Learned estimates of DFT results for materials that may not exist:

SrPdCuZn<sub>2</sub> in Imm2
functional: ML-r2SCAN
G: 20.3 GPa

1T-PtTe<sub>2</sub>(0001) deposited on monoclinic PbTi<sub>3</sub>O<sub>7</sub>(100)
functional: ML-r2SCAN+rVV10
remark: this method failed a lab check
work of separation (WoS): 0.30 J/m²